These calculated values have been blurred a little, so none is exact

formula; space group; case; functional; remark; result
monoclinic HfO2; P21/c; Si on Hf's site next to interstitial Cu; approximate HSE06; -; (+2/+3) level relative to the valence band maximum 0.89 eV
ordered Hf0.5Zr0.5O2; Pc; complex of a lanthanum-on-hafnium substitution and a gallium-on-hafnium substitution (La_Hf–Ga_Hf), compositionally ordered alloy; approximate HSE06; the host may rearrange around Ga_Hf–La_Hf(0); binding energy (neutral defects, isolated defects minus complex) 1.61 eV